Properties predicted by machine learning for known or invented materials (not calculations).

With ML-r²SCAN, we obtain for the (001) surface of Ti-Nb-Mn compound Ti₃NbMn in C2/m, No. 12 a surface energy per unit area of 2.09 J/m2.

Calculations on the (210) surface of titanium nitride (Ti₅N₃) in Pm3̄n, No. 223 with ML-r²SCAN yield a surface energy per unit area of 2.36 J/m2.

Calculations on the (101̄4) surface of manganese zirconium selenide (MnZr₃Se₆) in R3̄, No. 148 with ML-r²SCAN+rVV10 yield a surface energy per unit area of 0.60 J/m2.

Calculations on the (001) surface of tin scandium niobium nitride (Sn₂Sc₇Nb₂N₉) in I4/mmm, No. 139 with ML-r²SCAN yield a surface energy per unit area of 0.25 J/m2.

Calculations on the (001) surface of yttrium thorium germanide (Y₅Th₃Ge₆) in P1, No. 1 with ML-r²SCAN yield a surface energy per unit area of 1.18 J/m2.

With ML-r²SCAN, we obtain for the (112̄0) surface of CrGa₂Rh₂Se₃Th in P3̄m1, No. 164 a surface energy per unit area of 0.89 J/m2.

With ML-r²SCAN, we obtain for the (100) surface of InLaMn₂N₂Rh in P4/nmm, No. 129 a surface energy per unit area of 1.20 J/m2.

Calculations on the (101̄1) surface of Cr₁₀Ge₅Sc₂Tc₃V₂ in R3̄m, No. 166 with ML-r²SCAN yield a surface energy per unit area of 1.97 J/m2.

With ML-r²SCAN+rVV10, we obtain for the (211̄) surface of Ca₃Cl₄H₂ in C2, No. 5 a surface energy per unit area of 0.45 J/m2.

Calculations on the (111) surface of Ta-Fe-Rh compound TaFe₄Rh in F4̄3m, No. 216 with ML-r²SCAN yield a surface energy per unit area of 2.56 J/m2.

With ML-r²SCAN, we obtain for the (001) surface of K₄S₂SeZn in P2₁, No. 4 a surface energy per unit area of 0.21 J/m2.

Calculations on the (10-11) surface of Sc6Bi5Te in P-62m with ML-r²SCAN+rVV10 yield a surface energy per unit area of 0.93 J/m2.

Calculations on the (213̄0) surface of silicon diphosphate (SiP₂O₇) in P6₃/m, No. 176 with ML-r²SCAN yield a surface energy per unit area of 1.06 J/m2.

Calculations on the (101) surface of ScHfNpN4 in P21 with ML-r²SCAN yield a surface energy per unit area of 1.48 J/m2.

With ML-r²SCAN, we obtain for the (001) surface of Sc7Co3Sb2 in C2/m a surface energy per unit area of 0.89 J/m2.

With ML-r²SCAN+rVV10, we obtain for the (001) surface of O₄STe in Ama2, No. 40 a surface energy per unit area of 0.35 J/m2.

With ML-r²SCAN, we obtain for the (10-1) surface of Fe4SiAs3 in Pm a surface energy per unit area of 1.12 J/m2.

Calculations on the (100) surface of CsTlGe4Se7S3 in P-1 with ML-r²SCAN+rVV10 yield a surface energy per unit area of 0.17 J/m2.

With ML-r²SCAN, we obtain for the (111) surface of dipotassium monoxide (K₂O) in Fm3̄m, No. 225 a surface energy per unit area of 0.24 J/m2.

With ML-r²SCAN, we obtain for the (001) surface of actinium bismuth iridium oxide (Ac₂BiIrO₈) in P1̄, No. 2 a surface energy per unit area of 0.73 J/m2.

With ML-r²SCAN+rVV10, we obtain for the (010) surface of zinc niobium telluride (Zn₂Nb₂Te₅) in Fdd2, No. 43 a surface energy per unit area of 0.47 J/m2.

With ML-r²SCAN+rVV10, we obtain for the (111) surface of double perovskite CeCl₆Cs₂Na a surface energy per unit area of 0.32 J/m2.

Calculations on the (101) surface of S₆Sb₂Tl₃Y in C2/m, No. 12 with ML-r²SCAN+rVV10 yield a surface energy per unit area of 0.37 J/m2.

Calculations on the (111) surface of rubidium lithium neptunium oxide (Rb₄LiNp₃O₁₂) in Im3̄m, No. 229 with ML-r²SCAN yield a surface energy per unit area of 0.55 J/m2.

Calculations on the (111) surface of Mn-Os-Ni compound Mn₅OsNi₄ in P4/m, No. 83 with ML-r²SCAN yield a surface energy per unit area of 2.39 J/m2.

Calculations on the (011̄8) surface of magnesium tin arsenide (MgSn₂As₂) in R3̄m, No. 166 with ML-r²SCAN+rVV10 yield a surface energy per unit area of 0.56 J/m2.

With ML-r²SCAN, we obtain for the (001) surface of bismuth cadmium sulfide (Bi₂Cd₅S₈) in I4/mmm, No. 139 a surface energy per unit area of 0.29 J/m2.

With ML-r²SCAN, we obtain for the (001) surface of GeO₈Pt₃ in P2/m, No. 10 a surface energy per unit area of 1.26 J/m2.

Calculations on the (110) surface of Zr-Ni-Pd compound Zr₂Ni₆Pd in C2/m, No. 12 with ML-r²SCAN yield a surface energy per unit area of 2.28 J/m2.

Calculations on the (001) surface of Fe-Zn compound Fe₃Zn₂₂ in C2/m, No. 12 with ML-r²SCAN yield a surface energy per unit area of 1.08 J/m2.

Calculations on the (110) surface of titanium zinc nitride (Ti₂ZnN) in Cmcm, No. 63 with ML-PBEsol yield a surface energy per unit area of 2.01 J/m2.

With ML-r²SCAN+U, we obtain for the (101̄) surface of KO₈RuS₂ in C2/m, No. 12 a surface energy per unit area of 0.38 J/m2.